6H-SiC (0001) covered by MgCu₂ by ML-r2SCAN meta-GGA → interface energy per unit area 1.6 J/m2
BeTe (110) covered by ScSn₂ by ML-r2SCAN meta-GGA → interface energy per unit area 0.0 J/m2